ML-DFT (r2SCAN) predicts that SrLaPd2 (space group Pmmn) has a ρ(300 K) of 22.1 μΩ cm.
ML-DFT (r2SCAN) predicts that HfAg2Po2Au2 (space group Pm-3m) has a ρ(300 K) of 53 μΩ cm.
ML-DFT (PBEsol) gives Lu4PdSi (space group Cmcm) a ρ(300 K) of 100 μΩ cm.
ML-DFT (r2SCAN) gives DyCu2Ga2 (space group I4/mmm) a ρ(300 K) of 14.1 μΩ cm.